Values estimated by a neural network for possibly hypothetical materials

When YTeGaO<sub>5</sub> (No. 55) is calculated with ML-r2SCAN+U (remark: without LO-TO splitting), the maximum zone-center phonon frequency (no LO-TO splitting) is 778 cm^-1.
We ran ML-r2SCAN meta-GGA on Y14Ta3N7 (P-62m) and found that its plasma frequency ω<sub>p</sub> is 1.7 eV.
We ran ML-r2SCAN meta-GGA on a neutral zirconium vacancy in Zr<sub>2</sub>Ni<sub>2</sub>Al intermetallic (No. 127) (at the Zr-rich extreme) and found that its ΔE<sub>f</sub> is 3.8 eV.
We ran ML-r2SCAN meta-GGA on CaAs<sub>2</sub>O<sub>6</sub> (No. 162) (T = 300 K) and found that its lattice contribution to thermal conductivity in the isotopically pure limit is 17 W/m·K.
We ran ML-r2SCAN and HSE06 on K<sub>2</sub>TlPuO<sub>6</sub> (potassium thallium plutonium oxide) (No. 225) and found that its ε<sub>inf</sub> is 5.1.
We ran ML-r2SCAN meta-GGA on the (111) surface plane of U<sub>4</sub>Hf<sub>5</sub>P<sub>10</sub> (uranium hafnium phosphide) (No. 2) and found that its *H<sub>2</sub>O adsorption energy ΔE from r2SCAN is -0.9 eV.
When a-TaNbZrGaO<sub>x</sub> (Ta:Nb:Zr:Ga = 54:25:12:9) is calculated with ML-r2SCAN with HSE06's shift (remark: a learned potential made the glass; this method failed a lab check), the predicted E<sub>g</sub> (Tauc) is 4.4 eV.
We ran ML-r2SCAN+U and HSE06 on NaFeF<sub>6</sub> (sodium iron fluoride) (No. 38) and found that its ε<sub>inf</sub> is 2.3.
We ran ML-r2SCAN meta-GGA on Sr3V24Zn8In4 (P1) and found that its plasma frequency ω<sub>p</sub> is 1.4 eV.
We ran ML-r2SCAN+U on monocalcium ferrite (CaFe<sub>2</sub>O<sub>4</sub>) (No. 141) (remark: without LO-TO splitting) and found that its maximum zone-center phonon frequency (no LO-TO splitting) is 654 cm^-1.
When the (100) surface plane of Ag<sub>8</sub>Ir<sub>8</sub>O<sub>27</sub> (silver iridium oxide) (No. 115) is calculated with ML-r2SCAN meta-GGA, the work function is 6.1 eV.
When VCoB<sub>2</sub> (vanadium cobalt boride) (No. 62) is calculated with ML-r2SCAN meta-GGA, the electron-phonon resistivity at 300 K is 42 μΩ-cm.
When CBTi (CaBi<sub>4</sub>Ti<sub>4</sub>O<sub>15</sub>) (No. 2) is calculated with ML-r2SCAN meta-GGA, the average linear thermal expansivity at T = 300 K is 9 ×10⁻⁶ K⁻¹.
We ran ML-r2SCAN+rVV10 with HSE06 band edges on a bromine dopant on a selenium site in CaIn<sub>2</sub>Se<sub>4</sub> (calcium indium selenide) (No. 70) (remark: further charges may be stable) and found that its donor level (+/0) above E<sub>v</sub> is 2.2 eV.
When CH<sub>5</sub>ClN<sub>6</sub> (No. 14) is calculated with ML-r2SCAN+rVV10, the shear modulus of elasticity is 7 GPa.
We ran ML-r2SCAN meta-GGA on a-HfO<sub>2</sub> with a Bi<sub>3</sub>Ta overlayer (remark: a learned potential made the glass; this method failed a lab check) and found that its effective work function is 4.3 eV.
When the (001) surface of Cs2Pt3USe6 (Fmmm) is calculated with ML-r2SCAN+rVV10, the ionization potential (IP) is 3.0 eV.
When Y<sub>4</sub>RhAl<sub>3</sub> intermetallic (No. 25) is calculated with ML-r2SCAN meta-GGA, the shear modulus of elasticity is 29 GPa.
When the (11-22) surface of Th2O (P312) is calculated with ML-RPBE, the E<sub>ad</sub> of H using RPBE is -0.8 eV.
We ran ML-DD-RSH-CAM on an oxygen vacancy in K<sub>5</sub>ScO<sub>4</sub> (potassium scandium oxide) (No. 59) (remark: further charges may be stable) and found that its acceptor level (0/−) above E<sub>v</sub> is 6.2 eV.
When the CaSnO<sub>3</sub>–NaNbO<sub>3</sub> heterointerface on KTa<sub>0.5</sub>Sb<sub>0.5</sub>O<sub>3</sub>(001) is calculated with an ML model of a dielectric-dependent hybrid with spin–orbit coupling (remark: this method failed a lab check), the valence band step from NaNbO<sub>3</sub> to CaSnO<sub>3</sub> is -0.8 eV.
When ErGa<sub>3</sub>/Ge (110) is calculated with ML-r2SCAN with HSE06 band edges (remark: this method failed a lab check; 4f levels left out), the electron barrier height is 0.5 eV.
When Pd<sub>2</sub>Ga/4H-SiC (000-1) is calculated with ML-r2SCAN meta-GGA, the interface energy per unit area is 1.5 J/m2.
We ran ML-r2SCAN+rVV10 on a-Si-B-Y-O-N (cation ratio Si:B:Y = 49:46:5, N/(N+O) = 0.28) (remark: a learned potential made the glass) and found that its Young's modulus is 78 GPa.
When a dilute Mn dopant in germanium (Ge) (No. 194) is calculated with ML-r2SCAN meta-GGA, the ΔH<sub>sol</sub> (elemental solute reference) is 1.1 eV.
When amorphous Si97Ti3 oxide is calculated with ML-r2SCAN meta-GGA (remark: a learned potential made the glass), the static relative permittivity ε<sub>r</sub> is 3.8.
We ran ML-r2SCAN meta-GGA on SrMg3GeN4 (P21) and found that its ε<sub>inf</sub> is 5.0.
When LiHg<sub>2</sub>GaS<sub>4</sub> (lithium mercury gallium sulfide) (No. 121) (temperature: 300) is calculated with ML-r2SCAN+rVV10, the direction-averaged phonon thermal conductivity of the isotopically pure crystal at 300 K from the Boltzmann transport equation with r2SCAN is 0.9 W/m·K.
We ran ML-r2SCAN meta-GGA on a-ZrO<sub>2</sub> with an Au<sub>3</sub>K overlayer (remark: a learned potential made the glass; this method failed a lab check) and found that its effective work function is 3.9 eV.
We ran ML-r2SCAN meta-GGA on YTi<sub>2</sub>TaO<sub>8</sub> (yttrium titanium tantalum oxide) (No. 225) (remark: without LO-TO splitting) and found that its maximum zone-center phonon frequency (no LO-TO splitting) is 831 cm^-1.
We ran ML-r2SCAN with HSE06 band edges on a bromine dopant on an oxygen site in zinc metagermanate (ZnGeO<sub>3</sub>) (No. 148) (remark: further charges may be stable) and found that its donor level (+/0) above E<sub>v</sub> is 4.3 eV.
We ran ML-r2SCAN+rVV10 on the (11-1) surface of Se4C4 (C2/c) and found that its ionization potential (IP) is 6.0 eV.